Surrogate-model predictions for known or invented materials

When ZrB12(110) deposited on Cu2GeSe3(010) is calculated with ML-r²SCAN+rVV10 (remark: this method failed a lab check), the W_sep is 1.98 J/m2.

When ZrSi2(010) deposited on B(01-12) is calculated with ML-r²SCAN+rVV10 (remark: this method failed a lab check), the W_sep is 3.74 J/m2.

We ran ML-r²SCAN+rVV10 on Pnma TiSi(110) on F-43m AlP(110) (remark: this method failed a lab check) and found that its W_sep is 1.53 J/m2.

When Fd-3m ZrW2(100) on Im-3m W(100) is calculated with ML-r²SCAN+rVV10 (remark: this method failed a lab check), the W_sep is 6.87 J/m2.

When MnPt(101) deposited on Mg2V2O7(001) is calculated with ML-r²SCAN+rVV10 (remark: this method failed a lab check), the W_sep is 1.10 J/m2.

When CaIn2P2(0001) deposited on FeNi(001) is calculated with ML-r²SCAN+rVV10 (remark: this method failed a lab check), the W_sep is 2.88 J/m2.

When Pnma Co2Si(001) on Fm-3m TiC(100) is calculated with ML-r²SCAN+rVV10 (remark: this method failed a lab check), the W_sep is 3.21 J/m2.

When Pnma SrZnO2(001) on Fm-3m NaCl(100) is calculated with ML-r²SCAN+rVV10 (remark: this method failed a lab check), the W_sep is 0.66 J/m2.

We ran ML-r²SCAN+rVV10 on VTc(111) deposited on Li2PdO2(001) (remark: this method failed a lab check) and found that its W_sep is 2.64 J/m2.

When LaSn3(100) deposited on tetragonal GeO2(110), fit 2 is calculated with ML-r²SCAN+rVV10 (remark: this method failed a lab check), the W_sep is 1.69 J/m2.

We ran ML-r²SCAN+rVV10 on tetragonal PbTiO3(210) deposited on P(010) (remark: this method failed a lab check) and found that its W_sep is 0.50 J/m2.

When Fm-3m NaF(100) on P3121 AlPO4(10-10) is calculated with ML-r²SCAN+rVV10 (remark: this method failed a lab check), the W_sep is 0.49 J/m2.

When CoGe(110) deposited on TiO2(100) [P42/mnm] is calculated with ML-r²SCAN+rVV10 (remark: this method failed a lab check), the W_sep is 0.97 J/m2.

When Sn2S3(001) deposited on Lu2WO6(001) is calculated with ML-r²SCAN+rVV10 (remark: this method failed a lab check), the W_sep is 0.68 J/m2.

We ran ML-r²SCAN+rVV10 on HfSiO4(100) deposited on CaZnF4(112) (remark: this method failed a lab check) and found that its W_sep is 1.70 J/m2.

When HfSe3(001) deposited on NaI(110) is calculated with ML-r²SCAN+rVV10 (remark: this method failed a lab check), the W_sep is 0.21 J/m2.